michenerite (PdBiTe), neutral bismuth vacancy ($\mathrm{V_{Bi}}$), Bi-rich; ML-r2SCAN; E$_{f}$ 1.66 eV
amorphous Hf84Ta11Al5 oxide; ML-r2SCAN (remark: a learned potential made the glass); ε(0) 18.9
C9H7ClO2 (P21/c), H vacancy; ML-r2SCAN+rVV10 with HSE06 band edges (remark: further charges may be stable); (0/1−) CTL above the VBM 2.39 eV
β-AlGaO$_{3}$/β-(Al$_{x}$Ga$_{1-x}$)$_{2}$O$_{3}$ (x = 0.375) heterostructure, pseudomorphic on β-Al$_{1.25}$In$_{0.5}$Ga$_{0.25}$O$_{3}$(010); an ML model of a dielectric-dependent hybrid+SOC (remark: this method failed a lab check); VBO (β-AlGaO$_{3}$ relative to β-Al$_{0.75}$Ga$_{1.25}$O$_{3}$) -0.03 eV
K2UTeO7 (Ama2); ML-HSE06; estimated energy band gap 3.82 eV
C11H11ClO3 (P21); ML-r2SCAN+rVV10; average electron effective mass 7.5 m0
In$_{2}$Zn$_{2}$S$_{5}$ (R3m), neutral sulfur vacancy ($\mathrm{V_{S}}$), S-rich; ML-r2SCAN+rVV10; E$_{f}$ 1.50 eV
(10$\bar{1}$2)-oriented PaHfFeO$_{6}$ surface (P$\bar{3}$1c), from the bulk band edges; ML-HSE06; E$_{vac}$ − E$_{VBM}$ 7.77 eV